Task: estimate the ML-DFT (r2SCAN) result for tetragonal YTi₂Nb in P4/mmm.
Answer: plasma frequency 3.1 eV

Q: What does ML-DFT (r2SCAN) give for tetragonal Sc₃Mg₂Al in P4/mmm?
A: The bulk modulus is 59 GPa.

Task: estimate the ML-r2SCAN+rVV10 result for glassy Ga-Si-Se (13 at.% Si and 8 at.% Se, balance Ga) (remark: a learned potential made the glass).
Answer: formation energy 0.1 eV/atom

Q: What does ML-DFT (r2SCAN) give for rhombohedral Ag₄Bi₆Te₃Se₈ in R3̄m?
A: The formation energy is -0.3 eV/atom.

Q: What does ML-r2SCAN with HSE06 band edges give for the point defect La_Hg in tetragonal ordered Hg₀.₅Zn₀.₅S in P4̄m2 (remark: further charges may be stable)?
A: The transition level above valence band (+1/0) is 1.5 eV.

Q: What does ML-DFT (r2SCAN) give for tetragonal Ni₃RuGa₄ in P4/mmm?
A: The bulk modulus is 189 GPa.

Q: What does ML-r2SCAN+rVV10 with HSE06 band edges give for a CuScO₂(112̄0) [P6₃/mmc]/AlInN₂(100) [Pmc2₁] [wurtzite (11-20)] heterostructure?
A: The valence offset (film less substrate) is 0.1 eV.

Task: estimate the ML-r2SCAN+rVV10 result for triclinic In₂GeTe₄ in P1 (remark: without LO-TO splitting).
Answer: highest zone-center phonon 196 cm-1